# Predictions of a model fitted to DFT for known or invented materials (not calculations)

cubic TiNbRu2(211) slab (Fm-3m, no. 225)
functional: ML-r²SCAN+rVV10
work function: 3.98 eV